The numbers that follow are not calculations or measurements: all are machine-learned estimates of what the specified method would give. Some random noise has been added.

For reference, the estimated HSE06 pairing energy for neutral defects (energy released on pairing) for the (Mn(i) + Be(Ge)) complex in α-quartz GeO2 (No. 152) is 6.8 eV.
As for the Ti-P pair (Ti_Y–P_Y) in C-type yttrium sesquioxide, the E_b for neutral defects (positive = bound) with estimated HSE06 comes out at 1.4 eV.
System: an Ag interstitial complexed with a W substitutional on Zn in zinc-blende SZn; functional: estimated HSE06; binding energy (positive if they attract) (between neutral defects): 0.6 eV.
Modelling Cl on O's site next to Mg on La's site in rhombohedral LaAlO3 (R-3c) with estimated HSE06, one finds that the binding energy of the complex for neutral defects (isolated defects minus complex) is 5.2 eV.
Entry for F on O's site next to interstitial S in cubic Y2O3 (Ia-3): estimated HSE06 complex binding energy (neutral defects, positive = bound) = about 3.5 eV.
Estimated HSE06 binding energy (neutral defects, energy released on pairing) for the (O(i)–Cu(i)) defect complex in GaSb: about 0.6 eV.
With exchange and correlation described by estimated HSE06, the pair binding energy for neutral pair from neutral constituents (energy cost of separating the pair) for F on S's site next to interstitial Nb in zinc-blende ZnS (F-43m) is 1.93 eV.
Checked the estimated HSE06 pairing energy (isolated neutral defects minus neutral pair, positive if bound) for a pair of adjacent defects in MoS2 monolayer comprising an added B atom on top of the layer and a single Pt adatom and got 2.0 eV.
